Surrogate-model predictions

Task: estimate the ML-predicted r2SCAN+rVV10 result for the Pm-3m NbIr3(111)/Pm-3m ScPd3(110) interface.
Answer: work of separation 3.89 J/m²

Q: What does ML-predicted r2SCAN+rVV10 give for the P4/mmm FePd(101)/Fm-3m Na2Se(110) interface (remark: this method failed a lab check: work of separation)?
A: The work of separation is 1.03 J/m².

Q: What does ML-predicted r2SCAN+rVV10 give for the Pa-3 MgTe2(100)/Fm-3m KI(100) interface?
A: The work of separation is 0.29 J/m².

Task: estimate the ML-predicted r2SCAN+rVV10 result for the R-3c Ti2O3(01-12)/Im-3m Fe(110) interface.
Answer: work of separation 2.9 J/m²

Task: estimate the ML-predicted r2SCAN+rVV10 result for the P-4m2 Ga2AsP(100) [zincblende (110)]/P-43m Cu3NbSe4(100) interface.
Answer: work of separation 0.6 J/m²

Task: estimate the ML-predicted r2SCAN+rVV10 result for the Pnnm NiSb2(010)/R-3c TeO3(01-12) interface (remark: this method failed a lab check: work of separation).
Answer: work of separation 1.85 J/m²

Q: What does ML-predicted r2SCAN+rVV10 give for the Fm-3m Al(111)/Fd-3m Ge(110) interface (remark: this method failed a lab check: work of separation)?
A: The work of separation is 1.6 J/m².

Task: estimate the ML-predicted r2SCAN+rVV10 result for the P63/mmc Ti2GaN(0001)/Fm-3m CeO2(111) interface (remark: this method failed a lab check: work of separation).
Answer: work of separation 3.76 J/m²

Task: estimate the ML-predicted r2SCAN+rVV10 result for the P4/mbm V3B2(110)/Pm-3m HoRh(110) interface.
Answer: work of separation 4.04 J/m²

Task: estimate the ML-predicted r2SCAN+rVV10 result for P6322 Ni3N(11-21) on P63/mmc Cd(0001).
Answer: work of separation 2.38 J/m²

Task: estimate the ML-predicted r2SCAN+rVV10 result for the P4/mbm Hf3Si2(110)/Cmcm VB(010) interface.
Answer: work of separation 5.13 J/m²

Task: estimate the ML-predicted r2SCAN+rVV10 result for the C2/m NbAs2(10-1)/I4/mcm TiSb2(101) interface.
Answer: work of separation 1.7 J/m²

Task: estimate the ML-predicted r2SCAN+rVV10 result for the Cmcm Nb2B3(010)/Pnnm NiSb2(101) interface.
Answer: work of separation 2.78 J/m²

Task: estimate the ML-predicted r2SCAN+rVV10 result for Fm-3m Ag(110) on Fm-3m PbS(100) (remark: this method failed a lab check: work of separation).
Answer: work of separation 1.11 J/m²

Q: What does ML-predicted r2SCAN+rVV10 give for the P42/mnm MnF2(100)/Pnma Ca3SiO(001) interface?
A: The work of separation is 1.68 J/m².

Task: estimate the ML-predicted r2SCAN+rVV10 result for the F-43m AlAs(100)/P-3m1 CaMg2Sb2(0001) interface.
Answer: work of separation 1.13 J/m²

Task: estimate the ML-predicted r2SCAN+rVV10 result for the P4/mmm FePt(001)/P-3m1 Ba5Ta4O15(0001) interface (remark: this method failed a lab check: work of separation).
Answer: work of separation 0.26 J/m²

Q: What does ML-predicted r2SCAN+rVV10 give for the Fm-3m Cu(111)/Fm-3m YB12(110) interface?
A: The work of separation is 3.25 J/m².

Q: What does ML-predicted r2SCAN+rVV10 give for P-6m2 NbN(10-10) on P213 CoSi(100)?
A: The work of separation is 1.92 J/m².

Q: What does ML-predicted r2SCAN+rVV10 give for the Cmcm BaPd(010)/F-43m TiCoSb(110) interface (remark: this method failed a lab check: work of separation)?
A: The work of separation is 1.26 J/m².

Q: What does ML-predicted r2SCAN+rVV10 give for the Pbcn W2C(101)/P4/mmm NbRu(101) interface?
A: The work of separation is 4.97 J/m².

Q: What does ML-predicted r2SCAN+rVV10 give for the P63/mmc Lu(0001)/Pnma GaO2H(100) interface (remark: this method failed a lab check: work of separation)?
A: The work of separation is 3.16 J/m².

Task: estimate the ML-predicted r2SCAN+rVV10 result for the Fd-3m LiZn(100)/I-4 Ni3P(110) interface.
Answer: work of separation 2.6 J/m²

Task: estimate the ML-predicted r2SCAN+rVV10 result for the I4/m Ti5Se4(110)/Fm-3m CaO(100) interface (remark: this method failed a lab check: work of separation).
Answer: work of separation 0.96 J/m²

Q: What does ML-predicted r2SCAN+rVV10 give for the P4/mmm TaRu(101)/I4/mcm Ta5Si3(110) interface?
A: The work of separation is 4.51 J/m².

Task: estimate the ML-predicted r2SCAN+rVV10 result for Fm-3m ThN(111) on P-3m1 PtSe2(0001).
Answer: work of separation 3.01 J/m²

Task: estimate the ML-predicted r2SCAN+rVV10 result for CuZn(110) on a B-terminated aluminium diboride-type TiB2(0001) substrate (remark: this method has passed no lab check, and failed one on pairs that react).
Answer: work of separation 3.68 J/m²

Task: estimate the ML-predicted r2SCAN+rVV10 result for Fd-3m YRh2(100) on I-4 Cu2ZnSnS4(100) (remark: this method failed a lab check: work of separation).
Answer: work of separation 2.98 J/m²

Q: What does ML-predicted r2SCAN+rVV10 give for the P4/mmm FePt(001)/Pnma MgB4(001) interface (remark: this method failed a lab check: work of separation)?
A: The work of separation is 4.73 J/m².

Task: estimate the ML-predicted r2SCAN+rVV10 result for the Fm-3m ScSe(100)/Pm-3m ErMg(111) interface.
Answer: work of separation 1.49 J/m²

Q: What does ML-predicted r2SCAN+rVV10 give for the P-3m1 Ni2In3(0001)/P63mc CuI(0001)B interface (remark: this method failed a lab check: work of separation)?
A: The work of separation is 0.32 J/m².

Q: What does ML-predicted r2SCAN+rVV10 give for P2/c GdTaO4(001) on Fm-3m ThO2(110)?
A: The work of separation is 1.26 J/m².